Rough figures, taken from calculations and perturbed at random

Q: What does approximate HSE06 give for an oxygen–oxygen defect pair (O_i–O_i) in low quartz (silicon(IV) oxide)?
A: The transition level ε(0/+1) measured from the VBM is 1.2 eV.

Task: estimate the approximate HSE06 result for a nitrogen–titanium defect pair (N_O–Ti_Hf) in orthorhombic hafnium(IV) oxide in Pca2_1.
Answer: transition level ε(−5/−3) measured from the VBM 5.88 eV

Task: estimate the approximate HSE06 result for Cl on O's site next to La on Al's site in alpha-Al2O3 in R-3c.
Answer: transition level ε(+1/+2) measured from the VBM 0.06 eV

Task: estimate the approximate HSE06 result for a nitrogen–vacancy defect pair (N_O–V_O) in monoclinic hafnium zirconate in Pc (long-range-ordered alloy) (remark: a level of N_O–v_O may be missing).
Answer: transition level ε(−1/0) measured from the VBM 4.08 eV